Surrogate-model predictions

At the ML-predicted r2SCAN+rVV10 level, Pm-3m LaB6(111) on Pm-3m LaPd3(111) shows a work of separation of 2.81 J/m².